ML estimates (not first-principles results):

Ta₄Mn₁₁O₂₁ (space group P-3c1) by ML-r2SCAN → high-frequency relative permittivity 4.67